{"formula": "GeTa5N4", "sg": "P-6m2, no. 187", "xc": "ML-DFT-r2SCAN", "shear modulus G [GPa]": 167}
{"formula": "Sb3VO6", "sg": "R3, no. 146", "xc": "ML-r2SCAN+U", "shear modulus G [GPa]": 17.8}
{"formula": "GaIn2Sb3As6O18", "sg": "Pmm2, no. 25", "xc": "ML-DFT-r2SCAN", "shear modulus G [GPa]": 16.9}
{"formula": "Zn2CoAl", "sg": "F-43m", "xc": "ML-DFT-r2SCAN", "shear modulus G [GPa]": 51}
{"formula": "Pd9Ge2Bi", "sg": "P4/mmm, no. 123", "xc": "ML-DFT-r2SCAN", "shear modulus G [GPa]": 49.0}
{"formula": "SrNi4Ca2Si", "sg": "P-3m1, no. 164", "xc": "ML-DFT-r2SCAN", "shear modulus G [GPa]": 25.8}
{"formula": "KTlBr4", "sg": "Pnna", "xc": "ML-r2SCAN+rVV10", "shear modulus G [GPa]": 5.2}
{"formula": "WURbO6", "sg": "P4mm, no. 99", "xc": "ML-r2SCAN+U", "shear modulus G [GPa]": 66}
{"formula": "Pb(CO)2(PO4)2", "sg": "P21/c", "xc": "ML-r2SCAN+U", "shear modulus G [GPa]": 19.3}
{"formula": "MgCu2Au", "sg": "Pm", "xc": "ML-DFT-r2SCAN", "shear modulus G [GPa]": 35.1}
{"formula": "SrCa2Ru3Rh15", "sg": "P2/m", "xc": "ML-DFT-r2SCAN", "shear modulus G [GPa]": 85}
{"formula": "Sc3YRb8As2S13", "sg": "R-3m, no. 166", "xc": "ML-DFT-r2SCAN", "shear modulus G [GPa]": 24.2}
{"formula": "Zr2Fe2BaO7", "sg": "Pnma, no. 62", "xc": "ML-r2SCAN+U", "shear modulus G [GPa]": 66}
{"formula": "Hf8Zr2Sn5Ge5", "sg": "P-3m1", "xc": "ML-DFT-r2SCAN", "shear modulus G [GPa]": 56}
{"formula": "C7H3Cl2NO4", "sg": "Pmm2, no. 25", "xc": "ML-r2SCAN+rVV10", "shear modulus G [GPa]": 6.6}
{"formula": "Hg3Ni13Sc6Si7", "sg": "R3m, no. 160", "xc": "ML-DFT-r2SCAN", "shear modulus G [GPa]": 60}